Machine-learning estimates for possibly hypothetical materials (not first-principles results).

When Ca6Ni5O15 (No. 155) is calculated with ML-HSE06, the high-frequency dielectric constant is 5.01.
We ran ML-r2SCAN on BaTe3 (barium tritelluride) (No. 113) and found that its electronic dielectric permittivity εel (r2SCAN meta-GGA) is 10.6.
When Hg2Hf3O8 (C2/m) is calculated with ML-HSEsol, the high-frequency dielectric constant is 4.16.
When N24H20BCs (No. 15) is calculated with ML-HSE06, the high-frequency dielectric constant is 2.48.
We ran ML-r2SCAN+U and HSE06 on NiCrB3O7 (Cmme) and found that its high-frequency dielectric constant is 3.71.
We ran ML-r2SCAN on Cs2SmReN4 (P21/m) and found that its electronic dielectric permittivity εel (r2SCAN meta-GGA) is 4.63.
When CuMnP2O7 (C2) is calculated with ML-r2SCAN+U and HSE06, the high-frequency dielectric constant is 3.27.
When K4CdAs2 (No. 166) is calculated with ML-HSE06, the high-frequency dielectric constant is 4.60.